- Ca2Pd7Pr (space group #139), (0 0 1) surface plane: ML-BEEF-vdW, on RPBE's structures adsorption energy of H by BEEF-vdW -0.52 eV
- Ag4InTi3Zr8N4 (space group #1), (2 -1 2) surface plane: ML-RPBE adsorption energy of H by RPBE -0.97 eV